Estimated by a model fitted to DFT

Formula & Method & Remark & Work of separation [J/m²] \\
\hline
Ru(0001)/LaMg(111) stack & surrogate r²SCAN+rVV10 & - & 3.14 \\
Nb5Si3(100)/Zr(10-11) stack & surrogate r²SCAN+rVV10 & - & 3.84 \\
MoN(10-10)/Cu3NbSe4(100) stack & surrogate r²SCAN+rVV10 & this method failed a lab check: work of separation & 1.05 \\
hexagonal ZnS(0001)B/cubic PbTiO3(100) stack & surrogate r²SCAN+rVV10 & - & 0.5 \\
Ag3Sn(021)/tetragonal YSi2(101) stack & surrogate r²SCAN+rVV10 & - & 1.79 \\
P-3m1 Ti2O(0001) on I4/mmm Tb2O2Te(103) & surrogate r²SCAN+rVV10 & this method failed a lab check: work of separation & 2.39 \\
Ti3Al(0001)/Ir(110) stack & surrogate r²SCAN+rVV10 & - & 6.19 \\
Ag3PO4(100)/Pb2ZrTiO6(110) [perovskite (100)] stack & surrogate r²SCAN+rVV10 & - & 1.47 \\
FeCo(110)/Ag2SeO4(011) stack & surrogate r²SCAN+rVV10 & this method failed a lab check: work of separation & 2.45 \\
LaRh(001)/Cu3NbSe4(110) stack & surrogate r²SCAN+rVV10 & this method failed a lab check: work of separation & 1.88 \\
InGaO3(0001)/K3P(0001) stack & surrogate r²SCAN+rVV10 & - & 1.02 \\
Pnma Ca2GeO4(101) on Fm-3m Li2S(111) & surrogate r²SCAN+rVV10 & - & 1.28 \\
ZrW2(110)/YFeO3(100) stack & surrogate r²SCAN+rVV10 & this method failed a lab check: work of separation & 3.33 \\
Fd-3m Ti2C(100) on Pnma TiB(001) & surrogate r²SCAN+rVV10 & - & 6.23 \\
LaOCl(001)/InGaO3(0001) stack & surrogate r²SCAN+rVV10 & - & 0.26 \\
Be(0001)/YCuS2(100) stack & surrogate r²SCAN+rVV10 & this method failed a lab check: work of separation & 0.97 \\
Li(110) in contact with MoB2(01−12) & surrogate r²SCAN+rVV10 & this method has passed no lab check, and failed one on pairs that react & 2.98 \\
Cu3Au(111) in contact with polar orthorhombic hafnia-type HfO2(110) & surrogate r²SCAN+rVV10 & this method failed a lab check: a work of adhesion's change between two substrates & 1.32 \\
NbO(100)/CdSiAs2(110) stack & surrogate r²SCAN+rVV10 & this method failed a lab check: work of separation & 2.13 \\
Hf3Ge(100)/Re(10-11) stack & surrogate r²SCAN+rVV10 & - & 4.7 \\
CoSn2(100)/BP(111)B stack & surrogate r²SCAN+rVV10 & this method failed a lab check: work of separation & 1.76 \\
AlTi4N3(0001)/Ag(111) stack & surrogate r²SCAN+rVV10 & - & 3.62 \\
CuAl(001)/PtGeSe(010) stack & surrogate r²SCAN+rVV10 & this method failed a lab check: work of separation & 1.42 \\
AlTi4N3(0001)/CrB(021) stack & surrogate r²SCAN+rVV10 & - & 6.3 \\
YSb(100)/Cu2CdSiTe4(001) stack & surrogate r²SCAN+rVV10 & this method failed a lab check: work of separation & 0.99 \\
Fm-3m Pd(100) on P4/nmm BaHI(001) & surrogate r²SCAN+rVV10 & this method failed a lab check: work of separation & 0.9 \\
K3Sb(10-10)/AlInAs2(100) [zincblende (110)] stack & surrogate r²SCAN+rVV10 & - & 0.42 \\
Ni2In3(0001)/Ag3PS4(010) stack & surrogate r²SCAN+rVV10 & this method failed a lab check: work of separation & 0.98 \\
Zn2SnO4(100) [spinel (110)]/ScNiBi(110) stack & surrogate r²SCAN+rVV10 & - & 2.16 \\
Ru(0001)/ZrIr3(111) stack & surrogate r²SCAN+rVV10 & - & 5.95 \\
Pt(110)/Bi2S3(100) stack & surrogate r²SCAN+rVV10 & this method failed a lab check: work of separation & 1.55 \\
AgBr(100)/CsF(100) stack & surrogate r²SCAN+rVV10 & - & 0.33 \\